Surrogate-model predictions

At the surrogate HSE level, a pair made of a S atom occupying an O lattice site and an interstitial vanadium atom in alpha-quartz SiO2 shows a complex binding energy for (S_O-vanadium_i)^{+2} from S_O^{0} + vanadium_i^{+2} (positive if bound) of 0.31 eV.

At the surrogate HSE level, a pair made of a Te atom occupying an O lattice site and an Al vacancy in alpha-Al2O3 in R-3c shows a complex binding energy for (Te_O-V_Al)^{+5} from Te_O^{+3} + V_Al^{+2} (positive if bound) of 6.51 eV.

At the ML-estimated r²SCAN level, Cr diffusing interstitially in hexagonal aluminum nitride (AlN) in P63mc (wurtzite, singly positive) shows a migration barrier of 2.14 eV.

At the ML-estimated HSE level, Be on Ge's site next to C on O's site in alpha-quartz GeO2 in P3121 shows a complex binding energy for Fermi energy at the conduction band edge (positive if bound) of -2.12 eV.

At the surrogate HSE level, Mg on Ti's site next to Nb on Ti's site in anatase TiO2 in I41/amd shows a complex binding energy for (Mg_Ti-Nb_Ti)^{+2} from Mg_Ti^{+1} + Nb_Ti^{+1} (positive if bound) of 0.05 eV.

According to ML-estimated HSE, a pair made of a Lu atom occupying an In lattice site and a Te atom occupying an O lattice site in bixbyite In2O3 in Ia-3 has a complex binding energy for (Lu_In-Te_O)^{+2} from Lu_In^{0} + Te_O^{+2} (positive if bound) of 0.22 eV.

According to ML-estimated HSE, a pair made of a substitutional Br atom and a substitutional Ga atom in diamond cubic Si has a complex binding energy for (Br_Si-Ga_Si)^{+1} from Br_Si^{+2} + Ga_Si^{-1} (positive if bound) of 1.5 eV.

According to ML-predicted HSE, C on O's site next to P on La's site in hexagonal La2O3 in P-3m1 has a complex binding energy for (C_O-P_La)^{+8} from C_O^{+6} + P_La^{+2} (positive if bound) of 0.23 eV.

At the surrogate HSE level, a pair made of a Be atom occupying a Sr lattice site and a Te atom occupying an O lattice site in antiferrodistortive TiSrO3 shows a complex binding energy for (Be_Sr-Te_O)^{+7} from Be_Sr^{+1} + Te_O^{+6} (positive if bound) of 1.64 eV.

According to ML-estimated HSE, a pair made of a Ca atom occupying a Sn lattice site and a Ga atom occupying a Sn lattice site in cassiterite (SnO2) (remark: shallow levels aren't counted) has a (+1/0) charge transition level above the VBM of 0.44 eV.

According to ML-HSE, F on O's site next to interstitial Cu in monoclinic HfO2 in P21/c has a complex binding energy for neutral defects (positive if bound) of 1.45 eV.

According to ML-estimated HSE, a pair made of an interstitial Cu atom and an interstitial H atom in wurtzite GaN in P63mc has a complex binding energy for (Cu_i-H_i)^{+2} from Cu_i^{+1} + H_i^{+1} (positive if bound) of -0.1 eV.